Throughout this document, values are a machine-learned model's estimates of what the named functional would produce, not calculations or measurements. Some random noise has been added.

The surrogate HSE06 result for the neutral binding energy (referenced to the two isolated neutral defects, positive if pairing is favoured) of the H interstitial as a nearest neighbour of a single H atom replacing P in InP is about 1.9 eV.
[surrogate r2SCAN+rVV10] The relaxed separation energy per unit area for an interface holding 2.4 atoms/nm² of Al between Rh(111) and MgO(110) (rock salt structure) (remark: this method failed a lab check: a work of adhesion's change between two substrates) is 2.74 J/m2.
For reference, the surrogate r2SCAN segregation energy (energy change on moving the dopant from inside the semiconductor to its most stable interface site) for CaGe on Ge(110) with substitutional Zn at the interface (remark: an idealized interface) is about -0.70 eV.
[surrogate r2SCAN+rVV10] The separation energy per unit area (after relaxation, impurity kept on the side that minimizes the energy) for Cr(110) in contact with GeO2(110) (rutile structure) across an interface containing F at an areal density of 14.0 nm^-2 (remark: this method failed a lab check: a work of adhesion's change between two substrates) is 0.49 J/m².
[surrogate r2SCAN+rVV10] The relaxed separation energy per unit area for the TiAl(101)/Al-ended Ti2AlN(0001) (211 MAX structure) junction incorporating 3/4 ML of F (remark: this method has passed no lab check, and failed one on pairs that react) is about 0.72 J/m2.
Result for monolayer WSe2 with substitutional P on the Se site sitting right next to O on the Se sublattice, surrogate HSE06 level, binding energy (energy released when two neutral defects form a neutral pair): 0.4 eV.
